Surrogate-model predictions for materials that may not exist:

When a-W4Zr is calculated with ML-r2SCAN (remark: a learned potential made the glass), the mean bond length is 2.957 Å. We ran ML-r2SCAN+rVV10 on amorphous C94H6 at 2.308 g/cm³ (remark: a learned potential made the glass) and found that its mean bond length is 1.451 Å. When melt-quenched amorphous Hf–Si–Al–O (16.7 at.% Hf, 12.6 at.% Si, 4.8 at.% Al and 65.9 at.% O) is calculated with ML-r2SCAN+rVV10 (remark: a learned potential made the glass), the mean bond length is 1.926 Å. When amorphous Al38Si27B27Y8 oxide is calculated with ML-r2SCAN+rVV10 (remark: a learned potential made the glass), the mean bond length is 1.732 Å.